# ML estimates for real and hypothetical materials (not simulated directly)

| Formula | Space group | System | Theory | Remark | Result |
|---|---|---|---|---|---|
| W7Co6 | R-3m | - | ML-DFT-r2SCAN | - | plasma energy ħω_p 2.4 eV |
| Sn | I4₁/amd | isolated Ag solute atom | ML-DFT-r2SCAN | - | solution energy relative to the elemental solute 0.4 eV |
| Mg4Mo4Se2SO8 | P1 | - | ML-DFT-r2SCAN | - | formation energy -2.1 eV atom⁻¹ |
| Pb(111)/LiCl(001) | - | - | ML-r²SCAN+rVV10 | this method failed a lab check | interfacial cleavage energy 0.2 J/m^2 |
| melt-quenched amorphous Si₀.₅Mg₀.₄₄Ti₀.₀₆OxNy (N/(N+O) = 0.22) | - | - | ML-DFT-r2SCAN | a learned potential made the glass | ΔE_form -2.5 eV atom⁻¹ |
| MgRuFeAl | F4̄3m | - | ML-DFT-r2SCAN | - | shear modulus μ 61 GPa |
| amorphous Si88Y12 oxynitride with 26% N | - | - | ML-DFT-r2SCAN | a learned potential made the glass | ΔE_form -2.4 eV atom⁻¹ |
| Ga4Zn5 | I4/mmm | (110) surface | ML-DFT-r2SCAN | - | DFT-r2SCAN adsorption energy of atomic nitrogen 0.6 eV |